diamond(111) covered by YPt2 / ML-r2SCAN with HSE06 band edges (remark: this method failed a lab check) / electron barrier height: 4.12 eV
tetragonal NaPd2Ag intermetallic (space group I4/mmm) / ML-r²SCAN / estimated E_gap: 0.00 eV
trigonal ordered Ge0.5Si0.5As (space group P3m1) / ML-r²SCAN / modulus of rigidity (G): 18.4 GPa
21.2Al2O3-34.2SiO2-15.8B2O3-28.8TiO2 glass (mol%) / ML-r2SCAN+rVV10 (remark: a learned potential made the glass) / formation energy per atom (E_form): -2.98 eV atom⁻¹
orthorhombic SnSiSe (space group Immm) / ML-r2SCAN+rVV10 / ΔHf: -0.17 eV atom⁻¹
orthorhombic actinium nickel oxide Ac2NiO4 (space group Cmce) / ML-r2SCAN+U (remark: without LO-TO splitting) / highest Γ-point phonon frequency: 676 cm^-1
Tc2FeGa3 (space group Cmmm), (010) surface / ML-r²SCAN / r2SCAN-calculated hydrogen adsorption energy ΔE_H: -0.26 eV
Zn(0001) on PbF2(110) (fluorite structure) / ML-r2SCAN+rVV10 with HSE06 band edges / electron barrier height: 2.15 eV
Fm-3m MgO(100) on Fd-3m ZnAl2S4(100) / ML-r2SCAN+rVV10 with HSE06 band edges / band offset VBM(MgO) − VBM(ZnAl2S4): 1.07 eV
AlGaN2(000-1) covered by ErH2 / ML-r²SCAN / interfacial energy γ: 0.60 J m-2
rhombohedral CaZr6Al intermetallic (space group R-3m) / ML-r²SCAN / bulk elastic modulus: 75 GPa
rhombohedral Ca4Te3O(0001) surface (space group R3m) / ML-r2SCAN+rVV10 / valence band maximum below the vacuum level: 4.67 eV